# Estimates from a network trained on simulations

Within ML-DFT-r2SCAN, Al1 Ni1 V2 in No. 11 is found to have an elastic stiffness constant C11 of 265 GPa.

Cd1 Co1 O8 S2 in No. 2 was studied in ML-r2SCAN+U, where its net magnetic moment μ equals 0.00 μ_B/atom.

Within ML-DFT-r2SCAN, Li2 Nb1 Pt2 Ti1 in No. 148 is found to have an interband contribution to ε_2 at 1 eV of 30.

Within ML-DFT-r2SCAN, Al2 Bi1 La1 S6 in No. 15 is found to have an elastic stiffness constant C66 of 16 GPa.

Co6 Ge5 Sc1 in No. 92 was studied in ML-DFT-r2SCAN, where its N(E_F) equals 0.34 per eV per atom.

the GaSb/Hg0.125Mg0.875S0.25Se0.4375Te0.3125 heterojunction, coherently strained to (001)-oriented CdSe0.875Te0.125 was studied in ML-HSE06 + SOC, where its estimated E_g(GaSb) equals 0.6 eV.

Im-3m W(100) on Pm-3m Ca3SnO(100) was studied in ML-r2SCAN+rVV10, where its closest atomic contact across the interface equals 2.2 angstrom.

BaCu4GeO(PO4)4 in P4212 was studied in ML-DFT-r2SCAN, where its F_vib(600 K) equals -18 meV/atom.

Ba1 Eu3 O6 in No. 36 was studied in ML-DFT-r2SCAN, where its electron Fröhlich coupling constant equals 5.

Within ML-DFT-r2SCAN, Ag1 Au3 Zn1 in No. 139 is found to have a 400–700 nm absorption cross section per volume of a sphere in water in the small-particle limit of 28 μm²/μm³.

Within ML-r2SCAN+rVV10, Ba1 Cd1 Se2 in No. 31 is found to have a Debye temperature T_D of 186 K.

Within ML-r2SCAN shifted to the HSE06 gap, lead metatantalate (PbTa2O6) in No. 62 is found to have a refractive index at 589 nm for light polarized along c of 2.3.